# ML estimates for real and hypothetical materials

ML-r2SCAN gives ScIr2Ga5 in Immm an interband ε_2 at 5 eV of 9.8.

ML-r2SCAN gives Na4Al2S6 in C2/m a band gap pressure coefficient of -3 meV/GPa.

ML-r2SCAN+rVV10 gives C6H5ClN2O2 in P-1 a c-axis hole mass m_h,c of 3.2 m_e.

ML-r2SCAN shifted to the HSE06 gap predicts that CaMgSi in F-43m has an α_direct at λ = 589 nm of 16.2 per μm.

ML-r2SCAN+rVV10 gives Mg3ZrSc4 in P4/mmm a D(E_F) of 0.78 per eV per atom.

ML-r2SCAN+rVV10 predicts that YTi2 in P6/mmm has a volume per atom of 22.2 Å3/atom.

ML-r2SCAN predicts that MgHfCoIr in F-43m has an interband ε_2 at 1.5 eV of 22.6.

ML-r2SCAN predicts that Tm3Au3Bi4 in I-43d has a phonon free energy F_ph(1000 K) of -565 meV per atom.